# Predictions of a model fitted to DFT for materials that may not exist (not first-principles results)

Compound	Symmetry	System	Method	Barrier height for migration [eV]
Cu5ZnSe4	P-4	Se migration by the vacancy mechanism, charge: -2, path: the easiest	ML-r2SCAN+rVV10 on a learned potential's paths	0.92
MgS	F-43m	Mg migration by the interstitial mechanism, charge: 2, path: the easiest	ML-r2SCAN+rVV10 on a learned potential's paths	1.02
CsGeBi	C2221	Ge migration by the vacancy mechanism, charge: 2, path: the easiest	ML-HSE06 on a learned potential's paths	0.77
GeSnO4	I-4m2	O migration by the interstitial mechanism, path: the easiest	ML-HSE06 on a learned potential's paths	1.04
SrNi7C32O32	R3	Sr migration by the vacancy mechanism, charge: 2, path: the easiest	ML-r2SCAN on a learned potential's paths	1.90
zinc sulphide (ZnS)	F-43m	Zn vacancy hopping, ion charge: 2, path: the easiest	ML-r2SCAN on a learned potential's paths	1.24
strontium stannate (SrSnO3)	Imma	O vacancy hopping, ion charge: -2, path: the easiest	ML-r2SCAN on a learned potential's paths	0.66
FeSSb	Pbca	Fe vacancy hopping, ion charge: 1, path: the easiest	ML-r2SCAN on a learned potential's paths	2.15
Cl4MgNi	P21	Mg interstitial migration, ion charge: 2, path: the easiest	ML-HSE06 on a learned potential's paths	0.98
Al2Ba3Rh4	C2/m	Rh vacancy hopping, path: the easiest	ML-r2SCAN on a learned potential's paths	1.44
Bi6Ni6Ti12Zn2Zr	Pbam	Zn interstitial migration, path: the easiest	ML-r2SCAN+rVV10 on a learned potential's paths	0.47
F3HgK	I213	F vacancy hopping, ion charge: -1, path: the easiest	ML-r2SCAN on a learned potential's paths	0.14
HfSeSi3Ti	Cmcm	Si interstitial migration, path: the easiest	ML-r2SCAN on a learned potential's paths	0.91
C2Hf3Sn MAX phase	-	C vacancy hopping, path: the easiest	ML-r2SCAN on a learned potential's paths	3.62
Ir3Mn2O8	P4332	O vacancy hopping, path: the easiest	ML-r2SCAN+U on a learned potential's paths	1.51
BaNi2Fe(PO4)3	Imma	Ba migration by the interstitial mechanism, charge: 2, path: the easiest	ML-HSE06 on a learned potential's paths	1.11
MnPdS	P213	S vacancy hopping, ion charge: -2, path: the easiest	ML-HSE06 on a learned potential's paths	1.07
Ge2MgO3	Pmmn	Mg vacancy hopping, ion charge: 2, path: the easiest	ML-r2SCAN on a learned potential's paths	1.29
Sb2Te3	R-3m	Te migration by the vacancy mechanism, charge: -2, path: the easiest	ML-HSE06 on a learned potential's paths	0.80
N4NbV3	Pm-3m	N vacancy hopping, path: the easiest	ML-r2SCAN on a learned potential's paths	2.36
B8Hf3Mg	P6/mmm	B interstitial migration, path: the easiest	ML-r2SCAN on a learned potential's paths	0.62
As4Ga2O19Sc4	P-1	As vacancy hopping, ion charge: 2, path: the easiest	ML-r2SCAN on a learned potential's paths	2.11
Ag2HgO4Sn	I-42m	Ag interstitial migration, ion charge: 1, path: the easiest	ML-HSE06 on a learned potential's paths	0.11
indium antimonide (InSb)	F-43m	Sb interstitial migration, path: the easiest	ML-r2SCAN+rVV10 on a learned potential's paths	0.28
Bi2OS2	P4/nmm	Bi migration by the vacancy mechanism, charge: 3, path: the easiest	ML-r2SCAN+rVV10 on a learned potential's paths	0.80
cobalt dioxide (CoO2)	P21/c	O vacancy hopping, ion charge: -2, path: the easiest	ML-r2SCAN+U on a learned potential's paths	1.78
Ho5HfN5	C2/m	N migration by the vacancy mechanism, path: the easiest	ML-r2SCAN on a learned potential's paths	3.46
MAX-phase CGaSc2	-	Sc vacancy hopping, path: the easiest	ML-r2SCAN on a learned potential's paths	1.53
Al9TlSb2As12	I-43m	Tl migration by the interstitial mechanism, charge: 3, path: the easiest	ML-HSE06 on a learned potential's paths	0.48
Br2Mn2O3Te	Pccn	Br vacancy hopping, ion charge: -1, path: the easiest	ML-HSE06 on a learned potential's paths	0.66
strontium orthogermanate (Sr2GeO4)	Pnma	Sr vacancy hopping, ion charge: 2, path: the easiest	ML-r2SCAN on a learned potential's paths	1.01
gallium tantalate (GaTaO4)	C2/m	O vacancy hopping, ion charge: -2, path: the easiest	ML-r2SCAN on a learned potential's paths	0.81